Au₉Mn₂Zr₂Mg₂Hf₃ (Immm, no. 71); ML-r²SCAN; interband ε2 (0.75 eV) 52
non-crystalline Al₀.₄₇Ti₀.₃₉Mg₀.₁₄O₁.₆₃; ML-r²SCAN+rVV10 (remark: a learned potential made the glass); mean bond length 1.898 Å
Sn4AsP2Se (P2/m); ML-r²SCAN; absorption of a small sphere in water (700 to 1350 nm) 3.88 μm²/μm³
SnIn₄CuSe₈ (R3m, no. 160); ML-r²SCAN+rVV10; resistivity times mean free path along best axis 49.8 ×10⁻¹⁶ Ω m²